Estimates for ideal, clean interfaces

compound  functional  remark  work of separation [J/m²]
Bi2GeTe4(0001) [R-3m] on Bi2Te3(0001) [R-3m]  ML-r²SCAN+rVV10  -  0.31
P63/mmc WB2(10-12) on P63/mmc V2GaC(0001)  ML-r²SCAN+rVV10  -  5.22
CoAl(110) on C49-structured TiSi2(001)  ML-r²SCAN+rVV10  this method has passed no lab check, and failed one on pairs that react  3.44
Zr(0001) on YAlO3(010) (orthorhombic perovskite structure)  ML-r²SCAN+rVV10  this method failed a lab check: a work of adhesion's change between two substrates  3.09
CuAlO2(01-12) [R-3m] on InP(100) [F-43m]  ML-r²SCAN+rVV10  -  0.81
Fm-3m KF(100) on Fm-3m NaBr(100)  ML-r²SCAN+rVV10  -  0.24
NiAl(110) on B-terminated TiB2(0001)  ML-r²SCAN+rVV10  this method has passed no lab check, and failed one on pairs that react  3.89
LaRh(010) [Cmcm] on MnPt(001) [P4/mmm]  ML-r²SCAN+rVV10  -  3.03
R3c LiTaO3(11-20) on P-3m1 SnSe2(0001)  ML-r²SCAN+rVV10  -  0.32
Fm-3m SrF2(110) on Immm LiC(101)  ML-r²SCAN+rVV10  -  0.62
Re(10-10) [P63/mmc] on PbCl2(001) [Pnma]  ML-r²SCAN+rVV10  this method failed a lab check: work of separation  1.11
PbCl2(100) [Pnma] on BeO(11-20) [P63mc]  ML-r²SCAN+rVV10  -  0.39
YAlO3(001) [Pnma] on RbDyO2(10-14) [R-3m]  ML-r²SCAN+rVV10  -  1.19
ErMg(100) [Pm-3m] on SrNbO3(010) [Pnma]  ML-r²SCAN+rVV10  -  2.78
Al(100) [Fm-3m] on ZnTe(110) [F-43m]  ML-r²SCAN+rVV10  this method failed a lab check: work of separation  0.54
ZrRu(100) [Pm-3m] on CaS(100) [Fm-3m]  ML-r²SCAN+rVV10  this method failed a lab check: work of separation  1.71